| Crystal | Space group | Case | Method | Result |
|---|---|---|---|---|
| NaCa6Se6F | P1 | (2-11) surface | ML-GGA-PBEsol | surface energy 0.43 J/m2 |
| Cs<sub>2</sub>Ti(TaO<sub>3</sub>)<sub>6</sub> | R-3 | - | ML-HSE | electronic permittivity 4.12 |
| Ti2IrBe2 | P4/mbm | - | ML-r²SCAN | shear modulus 126 GPa |
| Zr<sub>2</sub>GaCo<sub>9</sub>Ni<sub>2</sub> | P-6 | - | ML-r²SCAN | formation energy -0.16 eV/atom |